Output of a DFT surrogate for materials that may not exist

| Formula | Space group | System | Method | Ionization energy [eV] |
|---|---|---|---|---|
| MgPoO3 | Pnma | (001) surface | ML-r2SCAN | 5.55 |
| Fr3BaSn2Br9 | Pnma | (001) surface plane | ML-r²SCAN+rVV10 | 5.44 |
| BaBi4O7 | Pmn21 | (010) surface | ML-r2SCAN | 5.15 |
| WB2O6 | C2 | (001) surface plane | ML-r2SCAN | 8.66 |
| Al4ZrSe8 | C2/m | (001) surface plane | ML-r2SCAN | 5.97 |
| TlInSe2 | I4/mcm | (110) surface plane | ML-r2SCAN | 4.77 |
| Ba8Sr4Si3As12 | P4332 | (100) surface | ML-r²SCAN+rVV10 | 3.21 |
| KThPa2O3N3 | C2/m | (001) surface plane | ML-r²SCAN+rVV10 | 1.38 |